Formula & Space group & Functional & Result \\
\hline
KEuPSe$_4$ & P2/c & ML-r2SCAN+rVV10 & effective hole mass 19 m_e \\
Ba3Sc2Al8Cl2O15 & P21 & ML-r2SCAN & effective hole mass 5 m_e \\
Sr$_2$CdO$_3$ & Immm & ML-r2SCAN, averaged at 300 K, over all directions & average effective mass of holes 1.2 m_e \\
Cs$_2$RbAs$_2$Br$_9$ & P-3m1 & ML-r2SCAN+rVV10 & effective hole mass 1.0 m_e \\